Machine-learning estimates, not calculations

According to ML-predicted HSE06, Si-vacancy-assisted migration of Si-site Sn in hexagonal silicon carbide (P6<sub>3</sub>mc) (4H, q=+1) has a migration barrier of 6.93 eV.

According to estimated HSE06, the Mn<sub>Hf</sub>-B<sub>Hf</sub> complex in monoclinic hafnium dioxide (remark: shallow levels aren't counted) has a transition level above valence band (-2/-3) of 3.08 eV.